Read every value below as a machine-learned estimate of what the stated method would give, not as a calculation or measurement. Some random noise has been added.

With the estimated HSE06 functional, the binding energy (separated minus paired, all defects neutral) for Br on a host lattice site immediately neighbouring an extra Na atom between lattice sites in silicon works out to 1.3 eV.
If you need the separation energy per unit area (after relaxation, impurity kept on the side that minimizes the energy) for a film of Sn(100) on LiTaO3(10-10) (lithium niobate structure) with B at 0.69 monolayer coverage at the interface (remark: not checked against measurements), estimated r2SCAN gives about 0.5 J/m².
In this work, the relaxed work of separation for TiN(001) on TaSi2(10-11) (C40 structure) with 10.8 Al atoms per square nanometre between them (remark: not checked against measurements) at the estimated r2SCAN level is 1.04 J/m².
Result for Li at an interstitial site and P at a site normally held by Ge side by side in SiGe (remark: all defects neutral), estimated HSE06 level, defect-defect binding energy: 0.1 eV.
As for interstitial H adjacent to the C-on-Zn substitution in ZnTe (F-43m) (remark: all defects neutral), the pairwise binding energy with estimated HSE06 comes out at 2.5 eV.
Applied to Si (Fd-3m) with the Ta interstitial sitting right next to the O_i defect, estimated HSE06 gives the defect-pair binding energy (all species neutral, positive for attraction) as about 0.7 eV.
Property: relaxed separation work; system: a film of Rh(111) on LaPO4(010) (monazite structure) with B at 5.8 atoms per nm² at the interface (remark: this method failed a lab check: a work of adhesion's change between two substrates); estimated r2SCAN+rVV10 value: 0.9 J/m2.
The short answer is that the estimated HSE06 pair stabilization energy (energy saved by combining two neutral defects into a neutral complex) for the Cd-on-Si substitution and the Cl_Si substitutional defect on neighbouring sites in Si (Fd-3m) is 2.97 eV.
[estimated HSE06] The neutral-state binding energy for Te occupying one S site paired with the Al-on-Mo substitution at nearest-neighbour distance in monolayer MoS2 is about 0.4 eV.
For reference, the estimated r2SCAN interface segregation energy (referenced to the dopant inside the semiconductor, negative if the best interface site attracts it) for the Mo interstitial at the interface of Si(001) with an overlayer of TiSe (remark: an idealized interface) is -1.5 eV.
Method: estimated HSE06; property: neutral-pair binding energy (positive when the pair is more stable than its separate neutral parts); structure: TiO2 (I41/amd) with an extra S atom between lattice sites sitting right next to a vacant Ti site; value: about 5.98 eV.
Result for Rh(111) on PtSi(011) (MnP structure) with 3.9 atoms/nm² of S between them (remark: not checked against measurements), estimated r2SCAN level, work of separation after relaxation: 1.5 J/m2.
In the case of one Li atom in an interstitial position at the interface of Si(110) with an overlayer of WN (remark: an idealized interface), the solute segregation energy (energy with the dopant at its preferred interface site less that with it in the semiconductor) from estimated r2SCAN is about -1.2 eV.
Within the estimated r2SCAN+rVV10 approximation, the relaxed separation work (lower of the values for leaving the impurity on the film or on the substrate) for Ag(111) on tetragonal zirconia-type HfO2(101) with 1.1e15 C atoms per square centimetre where the two meet (remark: this method failed a lab check: a work of adhesion's change between two substrates) takes the value about 0.71 J/m².
The relaxed film-substrate work of separation for PbO(001) (litharge structure) covered first with 12.6 atoms/nm² of Ti and then with Ru(0001) (remark: not checked against measurements), according to estimated r2SCAN, is about 0.2 J/m².
The entry for B at a site normally held by Si at the buried interface of amorphous Zr0.9Y0.1O1.95-covered Si(001) (remark: an idealized interface; a learned potential made the glass) records the estimated r2SCAN segregation energy per dopant atom as -0.3 eV.
With the estimated r2SCAN functional, the interfacial work of separation (both surfaces relaxed, impurity retained by the one that binds it more strongly) for the Cd(0001)-on-B-ended aluminium diboride-type ZrB2(0001) interface carrying 0.92 ML of F (remark: not checked against measurements) works out to 0.9 J/m².
